Estimates for ideal, clean interfaces

| crystal | functional | remark | result |
|---|---|---|---|
| PdSe2(001) (Pbca) deposited on BiOI(001) (P4/nmm) | surrogate r²SCAN+rVV10 | - | work per unit area to separate the interface into two free surfaces 0.3 J m⁻² |
| PdCoO2(01-12) (R-3m) deposited on Mo3B2(201) (P4/mbm) | surrogate r²SCAN+rVV10 | - | work per unit area to separate the interface into two free surfaces 3.2 J m⁻² |
| Rh(001) on CoSi2(111) (fluorite structure) | surrogate r²SCAN+rVV10 | this method has passed no lab check, and failed one on pairs that react | reversible work per unit area to separate the interface into two free surfaces 4.9 J m⁻² |
| V(110) on Pt-ended PtCoO2(0001) (delafossite structure) | surrogate r²SCAN+rVV10 | this method has passed no lab check, and failed one on pairs that react | reversible work per unit area to separate the interface into two free surfaces 7.7 J m⁻² |
| Fm-3m NbN(100) on Pmmn Ag3Sn(100) | surrogate r²SCAN+rVV10 | - | work per unit area to separate the interface into two free surfaces 1.4 J m⁻² |
| Ta3Al2C(100) (P4_132) deposited on K2PtCl6(100) (Fm-3m) | surrogate r²SCAN+rVV10 | this method failed a lab check: work of separation | work per unit area to separate the interface into two free surfaces 1.5 J m⁻² |
| Hf2Si(001) (I4/mcm) deposited on SrZnO2(101) (Pnma) | surrogate r²SCAN+rVV10 | this method failed a lab check: work of separation | work per unit area to separate the interface into two free surfaces 2.4 J m⁻² |
| Zr(10-10) (P6_3/mmc) deposited on Nb3Sn(100) (Pm-3n) | surrogate r²SCAN+rVV10 | - | work per unit area to separate the interface into two free surfaces 4.1 J m⁻² |
| Sm2O2S(01-11) (P-3m1) deposited on CdP2(100) (Pna2_1) | surrogate r²SCAN+rVV10 | - | work per unit area to separate the interface into two free surfaces 0.5 J m⁻² |
| PdCoO2(0001) (R-3m) deposited on MoP2(111) (Cmc2_1) | surrogate r²SCAN+rVV10 | - | work per unit area to separate the interface into two free surfaces 4.4 J m⁻² |
| TiRu(111) (Pm-3m) deposited on Zn(0001) (P6_3/mmc) | surrogate r²SCAN+rVV10 | - | work per unit area to separate the interface into two free surfaces 3.7 J m⁻² |
| GaSb(110) (F-43m) deposited on CaTiO3(001) (Pnma) | surrogate r²SCAN+rVV10 | - | work per unit area to separate the interface into two free surfaces 0.5 J m⁻² |
| SnF4(001) (I4/mmm) deposited on LiI(110) (Fm-3m) | surrogate r²SCAN+rVV10 | - | work per unit area to separate the interface into two free surfaces 0.3 J m⁻² |
| YZn(100) (Pm-3m) deposited on Gd2BiO2(101) (I4/mmm) | surrogate r²SCAN+rVV10 | - | work per unit area to separate the interface into two free surfaces 2.4 J m⁻² |
| film of Ca(001) on LiNbO3(11−20) | surrogate r²SCAN+rVV10 | this method failed a lab check: a work of adhesion's change between two substrates | reversible work per unit area to separate the interface into two free surfaces 1.7 J m⁻² |
| LiO(10-12) (P6_3/mmc) deposited on GaP(110) (F-43m) | surrogate r²SCAN+rVV10 | - | work per unit area to separate the interface into two free surfaces 1.1 J m⁻² |
| MgV2O6(001) (C2/m) deposited on Si2CN4(100) (Aea2) | surrogate r²SCAN+rVV10 | - | work per unit area to separate the interface into two free surfaces 1 J m⁻² |
| Fd-3m LaNi2(110) on Ia-3 Dy2O3(110) | surrogate r²SCAN+rVV10 | this method failed a lab check: work of separation | work per unit area to separate the interface into two free surfaces 2 J m⁻² |
| Na2PtO2(001) (Immm) deposited on MoO3(100) (Pnma) | surrogate r²SCAN+rVV10 | - | work per unit area to separate the interface into two free surfaces 0.9 J m⁻² |
| P-31c Ti6O(0001) on Pm-3m TmAu(111) | surrogate r²SCAN+rVV10 | - | work per unit area to separate the interface into two free surfaces 3.3 J m⁻² |
| Fm-3m HgF2(110) on R-3c GaF3(10-14) | surrogate r²SCAN+rVV10 | - | work per unit area to separate the interface into two free surfaces 0.9 J m⁻² |
| LaRh(010) (Cmcm) deposited on Pb2ZrTiO6(110) (I4mm) [perovskite (100)] | surrogate r²SCAN+rVV10 | this method failed a lab check: work of separation | work per unit area to separate the interface into two free surfaces 2.6 J m⁻² |
| I4/m Nb4N5(001) on I222 Ag2BaSnS4(001) | surrogate r²SCAN+rVV10 | this method failed a lab check: work of separation | work per unit area to separate the interface into two free surfaces 1 J m⁻² |
| Ta4AlC3(0001) (P6_3/mmc) deposited on Ta2Te3(20-1) (C2/m) | surrogate r²SCAN+rVV10 | - | work per unit area to separate the interface into two free surfaces 1.6 J m⁻² |